amorphous Ge22Sb17Se61
functional: ML-r2SCAN+rVV10
remark: a learned potential made the glass
E-modulus: 18.4 GPa

Al41B6Ti53 glass
functional: ML-r²SCAN
remark: a learned potential made the glass; the modulus is about 15% above a fully relaxed glass's
E-modulus: 125 GPa

amorphous Te0.59Ta0.23La0.18O2.025
functional: ML-r2SCAN+rVV10
remark: a learned potential made the glass
E-modulus: 54 GPa

amorphous Si0.85Al0.15O1.925
functional: ML-r2SCAN+rVV10
remark: a learned potential made the glass
E-modulus: 72 GPa

amorphous Se29Si7Te64
functional: ML-r2SCAN+rVV10
remark: a learned potential made the glass
E-modulus: 17.2 GPa

amorphous Ge25S42Se20Te13
functional: ML-r2SCAN+rVV10
remark: a learned potential made the glass
E-modulus: 14.4 GPa

amorphous Pt18Zr82
functional: ML-r2SCAN+rVV10
remark: a learned potential made the glass
E-modulus: 77 GPa

amorphous La70Hf25Zr5 oxide
functional: ML-r2SCAN+rVV10
remark: a learned potential made the glass
E-modulus: 92 GPa